Compound; Space group; System; Theory; Remark; Result
Mn2BeAs2; P42/nmc; O on As's site, in the growth that favours it most; ML-r2SCAN with HSE06 band edges; further charges may be stable; formation energy (E_F = E_g/2) 3.0 eV
MgTa9B4Mo5C9; No. 166; -; ML-PBEsol; -; bulk resistivity at room temperature 49 micro-ohm cm
Au2MgSiSe4; No. 121; -; ML-r²SCAN; without LO-TO splitting; highest optical phonon frequency at Γ 398 cm^-1
BaBi2Se3; No. 71; -; ML-HSE06; -; predicted band gap 0.0 eV